Rough figures, taken from calculations and perturbed at random

crystal	symmetry	case	method	result
indium(III) phosphide	-	Ga_i diffusion, +1 charge state	approximate DFT-r2SCAN	migration barrier (in all three dimensions) 1.1 eV
rutile stannic oxide	-	F_i diffusion, +1 charge state	approximate DFT-HSE06	migration barrier (along [1 1 0]) 1.71 eV
wurtzite beryllia	-	Pd_i diffusion, neutral	approximate DFT-HSE06	migration barrier (within the (0 0 1) plane) 0.52 eV
α-quartz germanium oxide	-	Al_i diffusion, +3 charge state	approximate DFT-HSE06	migration barrier (along [0 0 1]) 0.27 eV
ZrO2	P21/c	Pd migration by the interstitial mechanism, monoclinic, charge 0	approximate DFT-HSE06	migration barrier (within the (1 0 0) plane) 2.09 eV